1. Hf6RhPt2 in P42/mcm: ML-DFT-r2SCAN imaginary dielectric function ε2 (interband only) at 0.75 eV 53